Rough figures, taken from calculations and perturbed at random

cuprite Cu2O, phosphorus interstitial migration, singly positive
functional: approximate DFT-HSE06
remark: At the highest saddle the closed shell isn't the lowest electronic state
three-dimensional migration energy: 1.7 eV

monoclinic HfO2, palladium interstitial migration, net charge 0
functional: approximate DFT-HSE06
E_m in the (1 0 0) plane: 2.05 eV